Within ML-r2SCAN meta-GGA, V4Fe2CoAs3P (P2221) is found to have a Debye temperature of 494 K.
orthorhombic ZrO(C2O4) (zirconyl oxalate) (Pnma) was studied in ML-r²SCAN+rVV10 shifted to the HSE06 gap, where its onset of direct absorption at 10 per μm equals 5.49 eV.
monoclinic Zr8Si9Ge4Rh (Pm) was studied in ML-r2SCAN meta-GGA, where its Young's modulus equals 220 GPa.
A (0001) slab of hexagonal AcH3 (actinium trihydride) (P6_3/mmc) was studied in ML-r2SCAN meta-GGA, where its tensile surface stress averaged over directions equals 0.68 N/m.